# A fitted model's guesses for known or invented materials (not calculations)

Q: What does ML-r2SCAN give for the Ni3Mg2Si(0001) surface (P63/mmc)?
A: The CO adsorption energy (r2SCAN) is -2.1 eV.

Task: estimate the ML-r2SCAN result for the Hf5CN4(100) surface (I4/mmm).
Answer: CH3 adsorption energy (r2SCAN) 0.0 eV

Task: estimate the ML-RPBE result for the Fe2MnAs12(20-1) surface (C2/c).
Answer: DFT-RPBE adsorption energy E_ads of N 1.1 eV

Task: estimate the ML-RPBE result for the TaMnS5(100) surface (P21/m).
Answer: DFT-RPBE CH3 adsorption energy 1.2 eV

Q: What does ML-RPBE give for the (001) surface of Hf2P3Se (P4mm)?
A: The DFT-RPBE adsorption energy E_ads of N is 0.8 eV.

Task: estimate the ML-RPBE result for the (010) surface of Cs3K3B4 (Pmm2).
Answer: DFT-RPBE adsorption energy E_ads of H -0.2 eV

Task: estimate the ML model of the study of adsorption in HSE06+D4 (starting from r2SCAN's structures) result for the Ni3Ti3KS4O4(10-11) surface (R-3).
Answer: HSE06+D4 adsorption energy of hydrogen -0.5 eV

Q: What does ML-r2SCAN give for the Sn2ZnTb(100) surface (P4/nmm)?
A: The H adsorption energy (r2SCAN) is -0.3 eV.